Predictions of a model fitted to DFT (not calculations).

With an ML model of a dielectric-dependent hybrid with spin–orbit coupling, we obtain for the KTaO3/SrHf0.25Ti0.75O3 interface, (001) orientation, at the in-plane lattice constant of KTaO3 (remark: this method failed a lab check) a CBM of the second layer relative to the first layer of 0.10 eV.

With ML-r²SCAN+rVV10, we obtain for CuAl2 (101) on top of ZnGa2O4 (110) (remark: this method failed a lab check) an interfacial work of separation of 2.02 J m-2.

With ML-HSE06 hybrid DFT, we obtain for CsEu2F8 (P-1) an estimated energy gap of 0.08 eV.

With ML-PBE0, we obtain for ZrTiNi2S6 (P213) an estimated energy gap of 2.00 eV.

Calculations on the CdTe (001)–Ta2B interface with ML-r²SCAN with HSE06 band edges (remark: this method failed a lab check) yield an electron barrier height of 0.42 eV.

Calculations on a (0001)-oriented surface of Cd3ZnNb2O9 (P-3m1) (from the bulk band edges) with ML-r2SCAN meta-GGA yield an ionisation energy of 6.07 eV.

Calculations on non-crystalline BP (atomic ratio B:P = 32:68) with ML-r2SCAN meta-GGA (remark: a learned potential made the glass; the modulus is about 15% above a fully relaxed glass's) yield an elastic modulus of 86 GPa.

Calculations on NaAcZr2O6 (Imm2) with ML-r2SCAN meta-GGA yield an effective mass (holes) of 2.32 m₀.

With ML-r²SCAN with HSE06 band edges, we obtain for W on Ta's site in Ba5Ta4O15 (P-3m1) (remark: further charges may be stable) an ε(0/1-) − Ev of 4.24 eV.

With ML-r2SCAN meta-GGA, we obtain for a (4-3-11)-oriented surface of BaZn2(PO4)2 (R-3) (from the bulk band edges) an ionisation energy of 7.46 eV.

With ML-r2SCAN meta-GGA, we obtain for a neutral Nb vacancy in Nb2NiB2 (P4/mnc) (Nb-rich) an energy of formation of 4.16 eV.

With ML-r2SCAN meta-GGA, we obtain for Te2VO3 (P4/mmm) a compression modulus of 90 GPa.